Surrogate-model predictions

When the Ta_Zn–Ga_Zn center in zincite (ZnO) is calculated with ML-predicted HSE06 (remark: shallow levels aren't counted), the charge-state transition level (3+/4+) referenced to the VBM is 1.39 eV. We ran surrogate HSE06 on Cr interstitial migration in anatase TiO2 (q = +6) and found that its migration barrier is 2 eV. When N interstitial migration in wurtzite BeO (q = +3) is calculated with surrogate r²SCAN, the migration barrier is 2.31 eV. We ran surrogate HSE06 on interstitial Be next to interstitial vanadium (V, which isn't a vacancy) in 2H-WSe2 in P63/mmc and found that its E_bind (Be_i^{+} + vanadium_i^{2+} ⇌ (Be_i-vanadium_i)^{3+}, positive means attraction) is -0.42 eV.